Estimated by a model fitted to DFT

ML-estimated r²SCAN+rVV10 predicts that tetragonal HfSiS(001) on top of tetragonal W₅Si₃(100) has a W_sep of 1.31 J/m².
ML-estimated r²SCAN+rVV10 predicts that tetragonal TiAl₃(112) on top of cubic AlP(110) (remark: this method failed a lab check: work of separation) has a W_sep of 1.66 J/m².
ML-estimated r²SCAN+rVV10 predicts that Fm-3m Rh(100) on P63mc ZnO(10-10) (remark: this method failed a lab check: work of separation) has a W_sep of 2.24 J/m².
ML-estimated r²SCAN+rVV10 predicts that bcc W(100) on top of tetragonal W₅Si₃(100) has a W_sep of 3.85 J/m².
ML-estimated r²SCAN+rVV10 predicts that Fm-3m TaC(100) on P63/mmc MoS2(0001) (remark: this method failed a lab check: work of separation) has a W_sep of 0.71 J/m².
ML-estimated r²SCAN+rVV10 gives the CaMoO₄(001)/Ag(001) interface (remark: this method failed a lab check: a work of adhesion's change between two substrates) a W_sep of 0.54 J/m².
ML-estimated r²SCAN+rVV10 gives fcc Cu(111) on top of trigonal BaMg₂Bi₂(0001) (remark: this method failed a lab check: work of separation) a W_sep of 1.46 J/m².
ML-estimated r²SCAN+rVV10 predicts that rhombohedral Bi₂Se₃(0001) on top of β-PbF₂(111) has a W_sep of 0.35 J/m².
ML-estimated r²SCAN+rVV10 predicts that tetragonal ZnP₂(001) on top of orthorhombic Y₃GaO₆(110) has a W_sep of 0.75 J/m².
ML-estimated r²SCAN+rVV10 predicts that cubic NiAl(110) on top of cubic SrF₂(111) (remark: this method failed a lab check: work of separation) has a W_sep of 0.48 J/m².
ML-estimated r²SCAN+rVV10 gives R-3m RbSmS2(10-14) on R-3m TlBiS2(10-14) a W_sep of 0.88 J/m².
ML-estimated r²SCAN+rVV10 gives the Hf-ended SrHfO₃(010)/Cd(0001) interface (remark: this method failed a lab check: a work of adhesion's change between two substrates) a W_sep of 0.68 J/m².